Surrogate-model predictions

Task: estimate the ML-estimated r2SCAN+rVV10 result for tetragonal TiSb2(101)/tetragonal KN3(100) (remark: this method failed a lab check: work of separation).
Answer: ideal work of separation 0.53 J/m²

Task: estimate the ML-estimated r2SCAN+rVV10 result for P213 PdGa(110) on Fm-3m BaSe(100) (remark: this method failed a lab check: work of separation).
Answer: ideal work of separation 0.9 J/m²